Crystal	Symmetry	Functional	Remark	Result
Fe3Zn5	Cmmm	ML-r2SCAN meta-GGA	-	plasma frequency ω_p 5.76 eV
(010) orthorhombic Ge7O2Pb3 surface	No. 65	an ML model of the study of adsorption in HSE06+D4 (starting from r2SCAN's structures)	-	adsorption energy ΔE_O calculated with HSE06+D4 1.32 eV
U3Cu3Sn4	I-43d	ML-r2SCAN meta-GGA	-	rigidity modulus 48.1 GPa
rhombohedral In3ScY4	No. 166	ML-r2SCAN meta-GGA	-	bulk modulus K 58 GPa
orthorhombic As2CdMg2	No. 73	ML-r2SCAN meta-GGA	-	rigidity modulus 25.4 GPa
Ba2BeP2	Cmc21	ML-r2SCAN+rVV10	-	bulk modulus K 42.1 GPa
interface between amorphous Sr0.8Nb0.2O1.3 and Ge	-	ML-r2SCAN with hybrid band edges	a learned potential made the glass; this method failed a lab check	conduction-band offset ΔE_c (insulator relative to the semiconductor) 2.07 eV
orthorhombic AlCsH8N4	No. 31	ML-r2SCAN and r2SCAN+rVV10	-	static dielectric constant 6.07